About these data: all values are estimated by a machine-learned model of the named method and are neither calculated nor measured. Some random noise has been added.

Property: interstitial trapping energy (energy before capture minus energy after, neutral charge states throughout); system: the complex formed when the Ru interstitial joins the vacancy-centred Si4V cluster in Ge (Fd-3m); estimated HSE06 value: 4.5 eV.
The pair binding energy (neutral charge states, negative if unbound) obtained with estimated HSE06 for Si on a host lattice site and As occupying one Ge site on neighbouring sites in Ge (Fd-3m) is 0.3 eV.
For the neutral complex binding energy of the Fe_Ge substitutional defect next to P at a site normally held by Si in SiGe, ordered as zinc blende (the real alloy is random), estimated HSE06 yields 1.9 eV.
For the nearest-neighbour pair of Al at an interstitial site and the Au interstitial in SiGe, we find the estimated HSE06 neutral-pair binding energy to be 1.3 eV.
The estimated HSE06 number for the neutral complex binding energy of the nearest-neighbour configuration of Ni on a host lattice site and Pd at an interstitial site in germanium is 1.65 eV.
Estimated HSE06 association energy (energy released on pairing, with all species neutral) for the first-neighbour pair formed by one O atom in place of a host Si atom and a single S atom replacing Si in Si: 2.21 eV.
The estimated HSE06 prediction for the binding energy (separated minus paired, all defects neutral) of the nearest-neighbour pair of the Pd_Si substitutional defect and Na occupying one Ge site in SiGe is 2.3 eV.
In the estimated HSE06 description of Ru substituting for Si next to substitutional Ru on the Ge site in SiGe (F-43m), the binding energy (separated minus paired, all defects neutral) is 0.4 eV.
In estimated HSE06, the pairing energy (isolated neutral defects minus neutral pair, positive if bound) associated with substitutional Hf on the Si site and one Fe atom in place of a host Si atom on neighbouring sites in SiGe is 0.2 eV.
Result for an extra N atom between lattice sites trapped by the vacancy-centred C4V cluster in germanium, estimated HSE06 level, neutral-interstitial binding energy: 3.4 eV.
If estimated HSE06 is used for the nearest-neighbour pair of substitutional Br on the Si site and one O atom in place of a host Si atom in SiGe, ordered as zinc blende (the real alloy is random), the resulting binding energy (separated minus paired, all defects neutral) is 1.5 eV.
Modelling Au substituting for Ge next to As at a site normally held by Si in SiGe (F-43m) with estimated HSE06, one finds that the complex binding energy (sum of the two neutral formation energies minus that of the neutral pair) is about 1.0 eV.
What does estimated HSE06 give for the binding energy (cost of moving the two defects far apart, all species neutral) of a single Ag atom replacing Si and one Ca atom in place of a host Si atom side by side in SiGe, ordered as zinc blende (the real alloy is random)? about 0.65 eV.
In this work, the attachment energy (one extra neutral interstitial joining a neutral cluster, positive if bound) for Ge containing one S atom in an interstitial position attached to a vacant site bordered by two Ga in substitutional positions at the estimated HSE06 level is 4.7 eV.
Using estimated HSE06, we find that the total binding energy (neutral cluster relative to all its separate neutral parts, positive if bound) for a cluster of one As and two Be substituted next to a vacancy in germanium is 3.2 eV.
The pair stabilization energy (energy saved by combining two neutral defects into a neutral complex) obtained with estimated HSE06 for substitutional Ni on the Ge site adjacent to the B_Ge substitutional defect in Ge is -0.36 eV.
The estimated HSE06 number for the pair binding energy (neutral charge states, negative if unbound) of the first-neighbour pair formed by substitutional Cl and Fe occupying one Si site in silicon is 2.4 eV.
Our estimated HSE06 estimate of the total cluster binding energy for the vacancy-dopant cluster MgSV in Si (Fd-3m) (remark: all defects neutral) is 5.45 eV.
